Provenance: each value below was estimated by a machine-learned model emulating the named method, and none was calculated or measured. Some random noise has been added.

Property: pair binding strength (energy by which the neutral pair lies below its separate neutral constituents); system: the nearest-neighbour configuration of the Au interstitial and one Zn atom in place of a host Ge atom in SiGe, ordered as zinc blende (the real alloy is random); ML-HSE06 value: about 1.1 eV.
For the Te_Si substitutional defect and substitutional Cd in adjacent positions in the Si (Fd-3m) lattice, the binding energy (energy released when two neutral defects form a neutral pair) at the ML-HSE06 level of theory is 3.0 eV.
ML-HSE06 | the Cl interstitial attached to a vacancy whose nearest neighbours include three Al in silicon (remark: all defects neutral) | interstitial-to-cluster binding energy | 4.8 eV
In the ML-HSE06 description of an interstitial Zn atom immediately neighbouring the Mn_Si substitutional defect in Si (Fd-3m), the defect-pair binding energy (all species neutral, positive for attraction) is 2.47 eV.
The ML-HSE06 value of the neutral complex binding energy for the Fe_i defect with an extra O atom between lattice sites as its nearest neighbour in germanium is about 0.9 eV.
With the ML-HSE06 functional, the interstitial binding energy (relative to the existing neutral cluster and a distant neutral interstitial, positive if bound) for the Li_i defect held at a complex of one vacancy and two S on adjoining lattice sites in Ge (Fd-3m) works out to about 1.9 eV.
The ML-HSE06 incremental binding energy (separate cluster and interstitial minus the combined complex, all neutral) for the defect in silicon made by adding a single Pt interstitial to a vacancy whose nearest neighbours include two Sn is 3.69 eV.
ML-HSE06 puts the sequential binding energy (energy with which the preformed neutral cluster holds one further neutral interstitial) for interstitial W bound to a vacant site bordered by one Mg in substitutional positions in germanium at about 2.3 eV.
At the ML-HSE06 level, the pair binding strength (energy by which the neutral pair lies below its separate neutral constituents) for the Cu_i defect immediately neighbouring the Nb-on-Ge substitution in SiGe (F-43m) is about 0.7 eV.
Q: What is the ML-HSE06 defect-defect binding energy for the Ni_i defect immediately neighbouring H at an interstitial site in SiGe (remark: all defects neutral)? A: 1.7 eV.
ML-HSE06 neutral-state binding energy for SiGe in which the V_Si defect has captured F at an interstitial site: 1.4 eV.
When a complex of one Sr atom in place of a host Si atom and Ti occupying one Si site at nearest-neighbour separation in Si (Fd-3m) is treated with ML-HSE06, the pairing energy (isolated neutral defects minus neutral pair, positive if bound) is about 2.83 eV.
This section concerns the 1NN complex of the Na interstitial with the Ta interstitial in SiGe, ordered as zinc blende (the real alloy is random) (remark: all defects neutral), whose defect-defect binding energy in ML-HSE06 is 0.63 eV.
The value we adopt for the ML-HSE06 binding energy of the first-neighbour pair formed by an interstitial Mn atom and the Cr interstitial in SiGe (remark: all defects neutral) is 1.20 eV.
